Surrogate-model predictions

| crystal | method | remark | work of separation [J/m²] |
|---|---|---|---|
| Sb (0001)/ZrSi (210) interface | ML-estimated r2SCAN+rVV10 | this method has passed no lab check, and failed one on pairs that react | 1.09 |
| tetragonal CoPt (001) on a cubic CaO (100) substrate | ML-estimated r2SCAN+rVV10 | this method failed a lab check: work of separation | 1.01 |